# Values estimated by a neural network for possibly hypothetical materials (not calculations)

ML-r²SCAN+D3 gives a-Sb24Ge7Si5Se64 (remark: a learned potential made the glass) a formation energy per atom of -0.21 eV atom⁻¹.